Task: estimate the ML-r²SCAN+rVV10 result for Pmn21 AgCu2PS4(010) covered by Pnma K2SO4(001) (remark: this method failed a lab check).
Answer: W_sep 0.31 J m⁻²

Q: What does ML-DFT-r2SCAN give for amorphous Si70Al24Fe6 oxide (remark: a learned potential made the glass)?
A: The DC dielectric constant is 4.69.

Q: What does ML-r²SCAN with HSE06 band edges give for the point defect V_Ge in Ge5Sb2Te5 (P3m1) (at the allowed chemical potentials that minimize its formation energy) (remark: further charges may be stable)?
A: The midgap formation energy is -0.41 eV.

Q: What does ML-r²SCAN+rVV10 give for In3SnBi (C2/m)?
A: The plasma frequency ω_p is 6.02 eV.

Task: estimate the ML-DFT-r2SCAN result for FeLiO7Sb2 (C2221).
Answer: electron effective mass m* 0.78 mₑ

Task: estimate the ML-HSE06+D3 result for (NH4)2ThW6(S2)6S2I14 (R-3).
Answer: predicted VBM–CBM gap 2.25 eV

Q: What does ML-DFT-r2SCAN give for CaGaO2 (R-3m) (at 300 K)?
A: The lattice thermal conductivity κ_l in the absence of isotopic disorder is 6.4 W m⁻¹ K⁻¹.

Task: estimate the ML-DFT-r2SCAN result for W0.79Cu0.21 glass (remark: a learned potential made the glass).
Answer: ρ 16.65 g/cm³

Q: What does ML-DFT-r2SCAN give for B3CaCoEu (Fmmm)?
A: The bulk modulus K is 92 GPa.

Task: estimate the ML-DFT-r2SCAN result for a crystalline Ir3Pt electrode on amorphous Al2O3, interfacial oxygen 7 nm⁻² (remark: a learned potential made the glass).
Answer: unrelaxed interfacial separation energy per unit area 1.36 J m⁻²

Task: estimate the ML-r²SCAN with HSE06 band edges result for the point defect Co_Nb in LiNaNb2Te4 (P-3m1) (remark: further charges may be stable).
Answer: acceptor ionization energy (0/−) 0.44 eV

Task: estimate the ML-DFT-r2SCAN result for crystalline Mo3NbC4 on amorphous HfO2 (remark: a learned potential made the glass).
Answer: unrelaxed interfacial separation energy per unit area 1.34 J m⁻²

Q: What does ML-DFT-r2SCAN give for the point defect V_Ba^0 in AlBa2Cu8Zn3 (R-3) (Ba-rich)?
A: The E_f is 2.15 eV.

Task: estimate the ML-DFT-r2SCAN result for Ge2Li7O8Rb (C2/m).
Answer: modulus of rigidity 39.3 GPa

Q: What does ML-r²SCAN+rVV10 give for CsFeSe2 (Immm) (remark: without LO-TO splitting)?
A: The top zone-centre optical mode is 304 cm⁻¹.

Task: estimate the ML-r²SCAN+rVV10 with HSE06 band edges result for Fm-3m PtIn2(111)/P-3m1 BaMg2As2(0001) (remark: this method failed a lab check).
Answer: barrier height Φ_Bn 0.69 eV

Task: estimate the ML-r²SCAN with HSE06's shift result for silicon calcium oxynitride glass (Ca/(Si+Ca) = 0.33, N/(N+O) = 0.55) (remark: a learned potential made the glass; this method failed a lab check).
Answer: predicted Tauc-plot optical bandgap 4.90 eV

Task: estimate the ML-DFT-r2SCAN result for Hf3Zr3NbP8 (R-3m).
Answer: plasma frequency ω_p 4.23 eV

Q: What does ML-r²SCAN+rVV10 give for the point defect V_O^0 in C13O12S2Ti6 (I4/m) (O-rich)?
A: The E_f is 5.86 eV.

Q: What does ML-r²SCAN+rVV10 give for C2/m Zn2V2O7(110) on I4/mmm Bi2O2Se(103) (remark: this method failed a lab check)?
A: The W_sep is 0.78 J m⁻².

Task: estimate the ML-DFT-r2SCAN result for a (201)-oriented Cu3Te3Y surface (Pnnm).
Answer: surface energy γ 0.34 J m⁻²

Task: estimate the ML-r²SCAN+rVV10 result for a (001)-oriented Bi2ORa2Sr2 surface (I4/mmm).
Answer: surface energy γ 0.40 J m⁻²

Task: estimate the ML-DFT-r2SCAN result for a (130)-oriented GaNbV surface (Imma).
Answer: workfunction 4.17 eV

Q: What does ML-DFT-r2SCAN give for Ca3Be8Nb6S2O17 (P-3)?
A: The static k value is 12.7.

Task: estimate the ML-DFT-r2SCAN result for the point defect V_O^0 in C8H8INO4S (P-1) (O-rich).
Answer: E_f 1.90 eV

Q: What does ML-DFT-r2SCAN give for yttrium silicon oxynitride glass (Si/(Y+Si) = 0.39, N/(N+O) = 0.37) (remark: a learned potential made the glass)?
A: The ΔE_form is -2.72 eV per atom.

Q: What does ML-DFT-r2SCAN give for GeO28Si7Y8 (Cm)?
A: The bulk modulus K is 140 GPa.

Task: estimate the ML-DFT-r2SCAN result for the Cd impurity in Ir at T = 400 K.
Answer: GB segregation free energy -0.85 eV

Task: estimate the ML-DFT-r2SCAN result for the (102) surface of AlHfTa5O16 (P2) (from the bulk band edges).
Answer: IP 8.17 eV

Q: What does ML-r²SCAN+rVV10 give for B2Br3CdCl2Dy3H8O2 (P3) (remark: 4f levels left out)?
A: The predicted VBM–CBM gap is 3.82 eV.

Q: What does ML-DFT-HSE06 give for the point defect H_i in AsInTeZn (R3m) (remark: further charges may be stable)?
A: The (+/0) thermodynamic transition level above the valence band edge is 1.01 eV.

Task: estimate the ML-HSE06 + spin-orbit coupling result for the Si1−xGex (x = 0.125)/Si1−xGex (x = 0.03125) heterojunction, (001) orientation, at the in-plane lattice constant of Si0.6875Ge0.3125 (remark: this method failed a lab check).
Answer: conduction band step from Si0.875Ge0.125 to Si0.96875Ge0.03125 -0.08 eV